monoclinic ZrFe4P8SeS27 (No. 6) by ML-r2SCAN+rVV10 (remark: without LO-TO splitting) → highest Γ-point phonon frequency 641 1/cm
orthorhombic BaCa2SiS4 (No. 23) by ML-r2SCAN+rVV10 (remark: without LO-TO splitting) → highest Γ-point phonon frequency 465 1/cm
Mg3Ta2Cd2Se10 (Pmm2) by ML-DFT (r2SCAN) (remark: without LO-TO splitting) → highest Γ-point phonon frequency 320 1/cm
monoclinic S2Ti3Ga2O12 (No. 5) by ML-hybrid DFT (HSE06) (remark: without LO-TO splitting) → highest Γ-point phonon frequency 1118 1/cm
triclinic ordered HfSi0.5Ge1.5O6 (No. 2) by ML-DFT (r2SCAN) (remark: without LO-TO splitting) → highest Γ-point phonon frequency 941 1/cm
monoclinic Sr2Co(CO3)2 (No. 12) by ML-PBEsol+U (remark: without LO-TO splitting) → highest Γ-point phonon frequency 1369 1/cm
hexagonal KAlSiS4 (No. 173) by ML-DFT (r2SCAN) (remark: without LO-TO splitting) → highest Γ-point phonon frequency 600 1/cm
tetragonal Tl4ZrS4 (No. 114) by ML-DFT (r2SCAN) (remark: without LO-TO splitting) → highest Γ-point phonon frequency 372 1/cm
rhombohedral SrMn2SnO6 (No. 146) by ML-DFT (r2SCAN) (remark: without LO-TO splitting) → highest Γ-point phonon frequency 600 1/cm
monoclinic TaW2O6 (No. 14) by ML-hybrid DFT (HSE06) (remark: without LO-TO splitting) → highest Γ-point phonon frequency 843 1/cm
Rb2VMoO6 (C2) by ML-r2SCAN+U (remark: without LO-TO splitting) → highest Γ-point phonon frequency 886 1/cm
monoclinic FrMnAs2O7 (No. 5) by ML-r2SCAN+U (remark: without LO-TO splitting) → highest Γ-point phonon frequency 906 1/cm